# Estimates from a network trained on simulations for known or invented materials

We ran ML-r2SCAN meta-GGA on PPb$_4$NO$_6$F$_2$ in P$\bar{1}$ and found that its high-frequency dielectric constant is 3.93.

When P63mc ZnS(0001)A [4H polytype] on P-3m1 BaMg2Sb2(0001), fit 2 is calculated with ML-r2SCAN+rVV10 (remark: this method failed a lab check), the work of separation is 0.88 J m⁻².

We ran ML-r2SCAN+rVV10 on ZnMgPN$_3$ in P$\bar{4}$3m and found that its K$_0$ is 188 GPa.

We ran ML-r2SCAN+rVV10 on monolayer HfSe2 on NbC(100) and found that its work per unit area to rigidly separate the interface is 0.84 J m⁻².

We ran ML-r2SCAN+rVV10 with HSE06 band edges on the ZrGe$_2$(010)/ZnSnSb$_2$(100) interface (remark: this method failed a lab check) and found that its n-type SBH is 0.39 eV.

When a bismuth-for-sulfur substitution (BiS) in Ca$_7$MgS$_8$ in Fm$\bar{3}$m is calculated with ML-r2SCAN+rVV10 with HSE06 band edges (remark: further charges may be stable), the transition level ε(+1/0) measured from the VBM is 1.21 eV.

When a ScNi$_2$Ga/AlGaN$_2$(10$\bar{1}$0) stack is calculated with ML-r2SCAN with HSE06 band edges (remark: this method failed a lab check), the n-type SBH is 1.72 eV.

When Na$_4$AgBr$_3$ in Cmmm is calculated with ML-r2SCAN+rVV10, the hole effective mass is 1.41 m0.